Estimated by a model fitted to DFT

According to estimated r2SCAN+rVV10, Rh(111) on fluorite-type SrF2(110) (remark: this method failed a lab check: a work of adhesion's change between two substrates) has an interfacial cleavage energy of 0.56 J/m².

According to estimated r2SCAN+rVV10, Rh(111) on fluorite-type CeO2(110) (remark: this method failed a lab check: a work of adhesion's change between two substrates) has an interfacial cleavage energy of 1.64 J/m².

According to estimated r2SCAN+rVV10, the Pnma ZrPtGe(100)/P6_3/mcm Ti5Si3(10-11) interface has a work of separation (WoS) of 3.38 J/m².

According to estimated r2SCAN+rVV10, the P4_2/mnm RuIn3(101)/F-43m AlAs(110) interface has a work of separation (WoS) of 1.42 J/m².

According to estimated r2SCAN+rVV10, CuAu(101) on Si-terminated A15-type Mo3Si(110) (remark: this method has passed no lab check, and failed one on pairs that react) has an interfacial cleavage energy of 2.88 J/m².

According to estimated r2SCAN+rVV10, Al3Sc(111) on V2O5(001) (shcherbinaite structure) (remark: this method failed a lab check: a work of adhesion's change between two substrates) has an interfacial cleavage energy of 2.67 J/m².

At the estimated r2SCAN+rVV10 level, the P-4m2 Si3Ge(112) [diamond structure (110)]/F-43m SiGe(110) interface shows a work of separation (WoS) of 3.32 J/m².

According to estimated r2SCAN+rVV10, the Ibam V6Si5(110)/Fd-3m HfW2(111) interface has a work of separation (WoS) of 5.2 J/m².